Please note that all values here are machine-learned estimates of the indicated method's results, not actual calculations or measurements. Some random noise has been added.

System: a Niᵢ-Ta(N) pair in sinoite (disilicon dinitride oxide); functional: ML-HSE06 hybrid DFT; binding energy for neutral pair from neutral constituents (energy released on pairing): 1.44 eV.
Applied to a film of Bi(0001) on WO3(-101) (monoclinic tungsten trioxide structure) with sulfur at an areal density of 14.1 nm^-2 at the interface (remark: this method failed a lab check: a work of adhesion's change between two substrates), ML-r2SCAN+rVV10 gives the work of separation as 0.26 J/m².
For a layer of Ta(110) on a substrate of YOF(0001) (rhombohedral oxyfluoride structure) with 6.4 magnesium atoms per square nanometre sandwiched between them (remark: not checked against measurements), we find the ML-r2SCAN meta-GGA separation energy per unit area (after relaxation, impurity kept on the side that minimizes the energy) to be about 1.0 J/m².
Checked the ML-HSE06 hybrid DFT binding energy for neutral defects (isolated defects minus complex) for the Au–Sb complex (Au_Zn–Sb_Zn) in ZnO (zinc oxide) and got 2.8 eV.
